{"formula": "Ta(110)/Mo₂C(110) interface", "xc": "ML-r²SCAN+rVV10", "remark": "this method failed a lab check", "W_sep [J/m^2]": 4.9}
{"formula": "Ca(111)/Mg₂SiO₄(100) interface", "xc": "ML-r²SCAN+rVV10", "remark": "this method failed a lab check", "W_sep [J/m^2]": 1.1}
{"formula": "Co(0001)/TiC(001) interface", "xc": "ML-r²SCAN+rVV10", "remark": "this method failed a lab check", "W_sep [J/m^2]": 3.3}
{"formula": "Rh(001)/MgB₂(101̄1) interface", "xc": "ML-r²SCAN+rVV10", "remark": "this method failed a lab check", "W_sep [J/m^2]": 4.4}